Calculated results with some random noise added

formula & space group & case & functional & remark & result \\
\hline
alpha-quartz SiO2 & - & single N atom replacing O as a nearest neighbour of a single Na interstitial & approximate HSE06 & - & binding energy for N_O(-1) + Na_i(+1) → N_O–Na_i(0) 1.77 eV \\
orthorhombic Si2N2O & - & nearest-neighbour pair of a single O vacancy and the Si vacancy & approximate HSE06 & - & location of ε(-1/-2) above the valence band edge 3.28 eV \\
silicon & - & substitutional B on the Si site adjacent to the H_i defect & approximate HSE06 & - & binding energy (positive if they attract) (B_Si(-1) + H_i(+1) → B_Si–H_i(0)) 0.84 eV \\
bixbyite In2O3 & Ia-3 & magnesium in place of one indium atom paired with a vacant indium site & approximate HSE06 & - & pair binding energy at total charge -1 0.1 eV \\
tetragonal SrTiO3 & - & first-neighbour pair formed by the Sr vacancy and Sc on the Ti sublattice & approximate HSE06 & sensitive to the host's soft mode; the perfect host can distort, which the reference lacks; the host may rearrange around Sc_Ti–v_Sr(0); the host may rearrange around v_Sr(0) & neutral-state association energy 0.38 eV \\
wurtzite ZnO & P63mc & first-neighbour pair formed by the Al-on-Zn substitution and Si substituting for Zn & approximate HSE06 & - & pair binding energy at total charge +3 -0.79 eV \\
InGaZnO4 & P2/m & Mg atom occupying a Zn site next to a F atom at an interstitial site, an ordered alloy & approximate HSE06 & Mg_Zn–F_i(+1) can rearrange into a lower defect; Mg_Zn–F_i can rearrange into a lower defect; the host may rearrange around Mg_Zn–F_i(+1) & E(+1/0) − E_VBM 0.55 eV \\
4H-SiC & - & nearest-neighbour pair of the Si-on-C substitution and substitutional As on the Si site & approximate HSE06 & As_Si–Si_C can rearrange into a lower defect & complex binding energy with E_F at the conduction band's bottom 0.48 eV \\
monoclinic ZrO2 & - & interstitial Cr atom [+3], unpaired electrons: 3 & approximate r2SCAN & - & energy barrier for diffusion (excluding formation) (along [1 0 1]) 2.68 eV \\
beta-Ga2O3 & - & Hf_Ga-Si_Ga pair & approximate HSE06 & - & binding energy (positive if they attract) (Fermi level at the host's own trapped hole's level) -0.4 eV \\
AlAs & F-43m & interstitial Fe diffusion, zinc-blende, charge +1, unpaired electrons: 3 & approximate r2SCAN & - & migration barrier (in all three dimensions) 0.41 eV \\
rutile SnO2 & - & vacancy on the Sn site & approximate HSE06 & v_Sn(-4) may not be converged; v_Sn can rearrange into a lower defect & ε(-3/-4) above the valence band maximum 2.33 eV \\
hexagonal GeO2 & - & V_O defect directly beside the P_Ge substitutional defect & approximate HSE06 & - & binding energy of the complex formed via P_Ge(+1) + v_O(0) → P_Ge–v_O(+1) -1.27 eV \\
cubic BN & - & C at a site normally held by B in the first coordination shell of the Si-on-B substitution & approximate HSE06 & - & pair binding energy at total charge 0 1.87 eV \\
zinc-blende GaSb & - & Zn replacing a Ga atom paired with Zn replacing a Ga atom & approximate HSE06 & - & association energy for Zn_Ga(-1) + Zn_Ga(-1) → Zn_Ga–Zn_Ga(-2) -0.52 eV \\
rhombohedral YOF & - & Ru in interstitial configuration carrying total charge +1, unpaired electrons: 1 & approximate HSE06 & The lowest form's or the saddle's largest moves, in the smaller cell and then in HSE06, add up to over 0.8 Å, so HSE06's value is less sure & migration energy (within the (0 0 1) plane) 3.27 eV \\